ML estimates (not simulated directly)

rhombohedral RhZn3Cs2F12(10-11) slab [#166] | ML-r2SCAN | surface energy per unit area: 0.44 J m-2
orthorhombic HgCaH4(1 0 1) slab [#62] | ML-r2SCAN | surface energy per unit area: 0.32 J m-2
orthorhombic HfCs2O3(0 1 1) slab [#62] | ML-r2SCAN | surface energy per unit area: 0.33 J m-2
rhombohedral Mg2Li3Te6(11-23) slab [#167] | ML-r2SCAN | surface energy per unit area: 0.24 J m-2
orthorhombic Ga2Si5N4(0 0 1) slab [#72] | ML-r2SCAN | surface energy per unit area: 1.20 J m-2
TlIrO3 [R-3], (11-20) surface | ML-r²SCAN+rVV10 | surface energy per unit area: 0.97 J m-2
orthorhombic IrHf3C(1 0 0) slab [#63] | ML-r2SCAN | surface energy per unit area: 2.27 J m-2
rhombohedral Sr4Ga6O14(01-12) slab [#160] | ML-r2SCAN | surface energy per unit area: 1.08 J m-2
rhombohedral In6Mg7(0001) slab [#166] | ML-r2SCAN | surface energy per unit area: 0.48 J m-2
CrAl7 [Fm-3m], (211) surface | ML-r2SCAN | surface energy per unit area: 1.13 J m-2
monoclinic Si2Te2SeS(0 2 1) slab [#5] | ML-r²SCAN+rVV10 | surface energy per unit area: 0.52 J m-2
tetragonal RuW6Ti3(1 0 5) slab [#123] | ML-r2SCAN | surface energy per unit area: 3.07 J m-2
hexagonal Sr3Ba4IBrF12(10-10) slab [#174] | ML-r2SCAN | surface energy per unit area: 0.47 J m-2
CsCl3 [Pnma], (100) surface | ML-r²SCAN+rVV10 | surface energy per unit area: 0.20 J m-2
tetragonal PdLa2BaO5(2 0 1) slab [#127] | ML-r²SCAN+rVV10 | surface energy per unit area: 1.41 J m-2
tetragonal Al2PtZr(1 0 1) slab [#129] | ML-r2SCAN | surface energy per unit area: 1.76 J m-2
monoclinic SnTiO4(0 1 0) slab [#15] | ML-r2SCAN | surface energy per unit area: 1.02 J m-2
tetragonal Ga4ZnRh(0 0 1) slab [#140] | ML-r2SCAN | surface energy per unit area: 1.00 J m-2
triclinic TiBa4P4(0 1 -1) slab [#1] | ML-r²SCAN+rVV10 | surface energy per unit area: 0.66 J m-2
CaAg4Al2 [I4/mmm], (116) surface | ML-r2SCAN | surface energy per unit area: 0.98 J m-2
monoclinic Zn2Cu3Ni(0 0 1) slab [#12] | ML-r2SCAN | surface energy per unit area: 1.53 J m-2
monoclinic Pt3PdMg3(2 0 -1) slab [#12] | ML-r2SCAN | surface energy per unit area: 1.35 J m-2
In4SeS5 [Pmmn], (001) surface | ML-r2SCAN | surface energy per unit area: 0.23 J m-2
trigonal PbP2O6(0001) slab [#162] | ML-r2SCAN | surface energy per unit area: 0.38 J m-2